{"formula": "Cs3RbAg2P2", "sg": "Pm", "xc": "ML-DFT-r2SCAN", "remark": "without LO-TO splitting", "top optical phonon [cm⁻¹]": 291}
{"formula": "Gd6WO12", "sg": "P-6c2", "xc": "ML-DFT-r2SCAN", "remark": "without LO-TO splitting", "top optical phonon [cm⁻¹]": 787}
{"formula": "H₂O₃Si₂", "sg": "R3̄, No. 148", "xc": "ML-DFT-r2SCAN", "remark": "without LO-TO splitting", "top optical phonon [cm⁻¹]": 2318}
{"formula": "Na3LiIr4O8", "sg": "R-3m", "xc": "ML-DFT-r2SCAN", "remark": "without LO-TO splitting", "top optical phonon [cm⁻¹]": 590}
{"formula": "AlHo₃O₆", "sg": "Cmc2₁, No. 36", "xc": "ML-DFT-HSE06", "remark": "without LO-TO splitting", "top optical phonon [cm⁻¹]": 775}
{"formula": "Al₃CoO₆", "sg": "R3̄, No. 148", "xc": "ML-DFT-r2SCAN", "remark": "without LO-TO splitting", "top optical phonon [cm⁻¹]": 792}
{"formula": "CdS₄SrZn₂", "sg": "I4̄2m, No. 121", "xc": "ML-r2SCAN+rVV10", "remark": "without LO-TO splitting", "top optical phonon [cm⁻¹]": 327}
{"formula": "Cu₂Mg₄Zn", "sg": "R3̄m, No. 166", "xc": "ML-DFT-r2SCAN", "remark": "without LO-TO splitting", "top optical phonon [cm⁻¹]": 277}